crystal	space group	system	theory	result
triclinic NbV2W6	P-1	-	ML-r²SCAN	plasmonic quality −ε1/ε2 at 633 nm 0.07
MgAg(100) on Cu3Al(001)	-	-	ML-r2SCAN+rVV10	shortest distance across 2.49 Å
Mg2HoTaO6	I4/m	-	ML-r²SCAN	distance to the next conduction band 0.12 eV
trigonal K2La2Ge	P-3m1	-	ML-r²SCAN	cohesive energy 3.02 eV/atom
tetragonal BIrS3	I4_1/amd	-	ML-GGA-PBEsol	Young's modulus 182 GPa
monoclinic Cs2BaPbF6	P2_1/c	-	ML-r2SCAN + SOC	valence spin splitting coefficient α 0.0000 eV Å
tetragonal La2Ni4GaSb3	P-4m2	-	ML-r²SCAN	interband ε2 (5 eV) 9.0
CaTiN2	P212121	N vacancy	ML-r2SCAN, against HSE06's band edges	defect's deepest level, from the nearer band edge 0.75 eV